# Estimates from a network trained on simulations (not calculations)

ML-HSE06 + SOC predicts that AlAs/In0.6875Al0.3125As0.4375P0.5625 on AlAs0.875Sb0.125(001) (remark: this method failed a lab check) has a valence-band edge of the first layer above that of the second layer of -0.20 eV.
ML-HSE06 + SOC predicts that the interface of AlGaN (Al content 31.25%) with In0.1875Al0.375Ga0.4375N (substrate: AlN(10−10)) (remark: this method failed a lab check) has a valence-band edge of the first layer above that of the second layer of -0.26 eV.
ML-HSE06 + SOC gives In0.0625Al0.1875Ga0.75As/Al0.5Ga0.5As0.125Sb0.875 on InP(001) (remark: this method failed a lab check) a valence-band edge of the first layer above that of the second layer of -0.50 eV.
ML-HSE06 + SOC gives the interface of In0.375Ga0.625As0.375Sb0.625 with gallium antimonide (substrate: InAs(110)) (remark: this method failed a lab check) a valence-band edge of the first layer above that of the second layer of -0.17 eV.
ML-HSE06 + SOC gives the interface of GaAsP (P content 75%) with AlGaAs (Al content 43.75%) (substrate: GaAs(001)) (remark: this method failed a lab check) a valence-band edge of the first layer above that of the second layer of 0.05 eV.
ML-HSE06 + SOC gives the interface of AlGaP (Al content 18.75%) with GaAsP (P content 37.5%) (substrate: GaAs(001)) (remark: this method failed a lab check) a valence-band edge of the first layer above that of the second layer of -0.29 eV.
ML-HSE06 + SOC gives the interface of InGaAs (In content 12.5%) with Al0.0625Ga0.9375As0.6875P0.3125 (substrate: InP(001)) (remark: this method failed a lab check) a valence-band edge of the first layer above that of the second layer of 0.05 eV.
ML-HSE06 + SOC gives the interface of boron with SiGe (Ge content 78.125%) (substrate: Si0.5Ge0.5(001)) (remark: this method failed a lab check) a valence-band edge of the first layer above that of the second layer of -0.71 eV.
ML-HSE06 + SOC predicts that the interface of InGaP (In content 31.25%) with In0.375Al0.4375Ga0.1875P (substrate: GaAs(001)) (remark: this method failed a lab check) has a valence-band edge of the first layer above that of the second layer of 0.28 eV.
ML-HSE06 + SOC predicts that the interface of ZnCdSe (Zn content 56.25%) with In0.375Al0.1875Ga0.4375As (substrate: InP(001)) (remark: this method failed a lab check) has a valence-band edge of the first layer above that of the second layer of -0.79 eV.
ML-HSE06 + SOC predicts that In0.75Al0.25P/In0.625Ga0.375As0.75P0.25 on Ge(110) (remark: this method failed a lab check) has a valence-band edge of the first layer above that of the second layer of -0.60 eV.
ML-HSE06 + SOC gives the interface of InAlAs (In content 12.5%) with AlGaAs (Al content 43.75%) (substrate: Al0.3125Ga0.6875P(001)) (remark: this method failed a lab check) a valence-band edge of the first layer above that of the second layer of -0.19 eV.
ML-HSE06 + SOC predicts that the interface of germanium with Al0.6875Ga0.3125As0.5P0.5 (substrate: Ge(001)) (remark: this method failed a lab check) has a valence-band edge of the first layer above that of the second layer of 1.14 eV.
ML-HSE06 + SOC gives the interface of ZnCdSe (Zn content 18.75%) with AlGaP (Al content 25%) (substrate: GaAs0.8125Sb0.1875(001)) (remark: this method failed a lab check) a valence-band edge of the first layer above that of the second layer of -0.36 eV.
ML-HSE06 + SOC gives the interface of InGaP (In content 87.5%) with In0.0625Al0.4375Ga0.5As (substrate: InP(001)) (remark: this method failed a lab check) a valence-band edge of the first layer above that of the second layer of -0.33 eV.
ML-HSE06 + SOC predicts that the interface of AlGaN (Al content 68.75%) with In0.25Al0.125Ga0.625N (substrate: Al0.75Ga0.25N(0001)) (remark: this method failed a lab check) has a valence-band edge of the first layer above that of the second layer of -0.79 eV.
ML-HSE06 + SOC gives the interface of InGaAs (In content 6.25%) with InAsP (P content 93.75%) (substrate: InAs(001)) (remark: this method failed a lab check) a valence-band edge of the first layer above that of the second layer of 0.54 eV.
ML-HSE06 + SOC predicts that CdS0.375Se0.5625Te0.0625/Zn0.875Mg0.125Te on InP(001) (remark: this method failed a lab check) has a valence-band edge of the first layer above that of the second layer of -0.85 eV.
ML-HSE06 + SOC predicts that the interface of In0.8125Ga0.1875As0.5P0.5 with GaPSb (Sb content 87.5%) (substrate: In0.5625Al0.4375Sb(001)) (remark: this method failed a lab check) has a valence-band edge of the first layer above that of the second layer of -0.46 eV.
ML-HSE06 + SOC predicts that the interface of AlAsP (P content 93.75%) with In0.3125Ga0.6875As0.3125P0.6875 (substrate: AlAs0.625P0.375(001)) (remark: this method failed a lab check) has a valence-band edge of the first layer above that of the second layer of -0.70 eV.
ML-HSE06 + SOC gives the interface of HgMgSe (Hg content 68.75%) with zinc telluride (substrate: InP(001)) (remark: this method failed a lab check) a valence-band edge of the first layer above that of the second layer of -0.62 eV.
ML-HSE06 + SOC predicts that the interface of InGaAs (In content 68.75%) with InGaSb (In content 6.25%) (substrate: Hg0.25Cd0.75S0.4375Se0.5625(110)) (remark: this method failed a lab check) has a valence-band edge of the first layer above that of the second layer of -0.69 eV.
ML-HSE06 + SOC predicts that the interface of InGaSb (In content 6.25%) with AlGaSb (Al content 68.75%) (substrate: InAs(110)) (remark: this method failed a lab check) has a valence-band edge of the first layer above that of the second layer of 0.32 eV.
ML-HSE06 + SOC predicts that the interface of AlAsSb (Sb content 31.25%) with AlAsSb (Sb content 68.75%) (substrate: ZnTe(001)) (remark: this method failed a lab check) has a valence-band edge of the first layer above that of the second layer of -0.12 eV.
ML-HSE06 + SOC predicts that the interface of cadmium sulfide with Al0.8125Ga0.1875As0.0625Sb0.9375 (substrate: In0.81Al0.19As(001)) (remark: this method failed a lab check) has a valence-band edge of the first layer above that of the second layer of -1.72 eV.
ML-HSE06 + SOC gives the interface of AlAsP (P content 56.25%) with GaAsSb (Sb content 37.5%) (substrate: GaAs(110)) (remark: this method failed a lab check) a valence-band edge of the first layer above that of the second layer of -1.37 eV.
ML-HSE06 + SOC gives the interface of In0.625Ga0.375As0.9375P0.0625 with AlAsSb (Sb content 12.5%) (substrate: Al0.4375Ga0.5625As(001)) (remark: this method failed a lab check) a valence-band edge of the first layer above that of the second layer of 0.46 eV.
ML-HSE06 + SOC gives the interface of InGaP (In content 37.5%) with InAlP (In content 12.5%) (substrate: GaAs(001)) (remark: this method failed a lab check) a valence-band edge of the first layer above that of the second layer of 0.40 eV.
ML-HSE06 + SOC gives the interface of InGaP (In content 50%) with AlAsP (P content 68.75%) (substrate: GaAs(001)) (remark: this method failed a lab check) a valence-band edge of the first layer above that of the second layer of 0.30 eV.
ML-HSE06 + SOC predicts that InP/Al0.75Ga0.25Sb on InP(001) (remark: this method failed a lab check) has a valence-band edge of the first layer above that of the second layer of -1.00 eV.
ML-HSE06 + SOC predicts that the interface of AlGaSb (Al content 68.75%) with Al0.625In0.375As0.1875Sb0.8125 (substrate: In0.1875Al0.8125As0.5Sb0.5(001)) (remark: this method failed a lab check) has a valence-band edge of the first layer above that of the second layer of 0.00 eV.
ML-HSE06 + SOC gives the interface of SiGe (Ge content 31.25%) with SiGe (Ge content 96.875%) (substrate: In0.25Ga0.75As(110)) (remark: this method failed a lab check) a valence-band edge of the first layer above that of the second layer of -0.38 eV.